Machine-learning estimates (not simulated directly):

At the ML-HSE06 level, KDy(CO3)2 (space group C2/c, monoclinic) shows a reflectance R (hν < E_g) of 0.0546.